# Predictions of a model fitted to DFT for materials that may not exist (not calculations)

[ML-r2SCAN with HSE06 band edges] TaV2 contact to α-Ga2O3(0001) (remark: this method failed a lab check): electron barrier = 0.2 eV
[ML-r2SCAN with HSE06 band edges] Ca3Au on CdS(0001) (remark: this method failed a lab check): electron barrier = -0.4 eV